ML estimates.

* La3ScSe6 (R-3): ML-r2SCAN+rVV10 mean electron effective mass 3.6 electron masses
* Ag3Zn2F7 (I4/mmm): ML-DFT (r2SCAN) mean electron effective mass 0.44 electron masses
* BaAgScS3 (Cmcm): ML-DFT (r2SCAN) mean electron effective mass 0.95 electron masses
* Ca2TeO5 (P21/c): ML-DFT (r2SCAN) mean electron effective mass 0.62 electron masses
* Na3TlF6 (R-3): ML-DFT (r2SCAN) mean electron effective mass 0.85 electron masses
* Ca6AlSi23C23N5 (P21/c): ML-DFT (r2SCAN) mean electron effective mass 0.57 electron masses
* SrLaZnRuO6 (P1): ML-DFT (r2SCAN) mean electron effective mass 4.6 electron masses
* Co22Pb3F50 (P-62m): ML-r2SCAN+U mean electron effective mass 27.3 electron masses
* CsRb2LiO2 (Pnnm): ML-DFT (r2SCAN) mean electron effective mass 0.42 electron masses
* BaCa2O3 (Cmcm): ML-DFT (r2SCAN) mean electron effective mass 0.64 electron masses
* K2U3O8(TeO3)2 (P-1): ML-DFT (r2SCAN) mean electron effective mass 41 electron masses
* EuCa2SnH2 (Cmcm): ML-DFT (r2SCAN) mean electron effective mass 0.40 electron masses
* SrCdSiS4 (Ama2): ML-r2SCAN+rVV10 mean electron effective mass 0.52 electron masses
* Ag2CoF6 (P21/c): ML-r2SCAN+U mean electron effective mass 6.6 electron masses
* C2H6CsNO4S2 (P21/c): ML-r2SCAN+rVV10 mean electron effective mass 0.72 electron masses
* MgB2C2 (P2221): ML-DFT (r2SCAN) mean electron effective mass 0.53 electron masses
* Zn4N2ClF (P-43m): ML-r2SCAN+rVV10 mean electron effective mass 0.248 electron masses
* Zn2SnGeP2N2 (P-4m2): ML-r2SCAN+rVV10 mean electron effective mass 0.133 electron masses
* Rb2C3O3N3H (Cmcm): ML-DFT (r2SCAN) mean electron effective mass 2.72 electron masses
* Gd3ONS2 (C2/m): ML-DFT (r2SCAN) mean electron effective mass 1.28 electron masses
* AsS2 (C2/m): ML-r2SCAN+rVV10 mean electron effective mass 0.36 electron masses
* ScBe3CuTe5 (P42nm): ML-r2SCAN+rVV10 mean electron effective mass 0.63 electron masses
* Rb3Zn2NiF9 (P-3m1): ML-r2SCAN+U mean electron effective mass 5.8 electron masses
* Y3As2H4NO11 (I-42m): ML-DFT (r2SCAN) mean electron effective mass 0.83 electron masses